| Formula | Space group | Method | Static relative permittivity |
|---|---|---|---|
| SrHf₂Ta₄O₁₅ | Cm, No. 8 | ML-DFT-r2SCAN | 41 |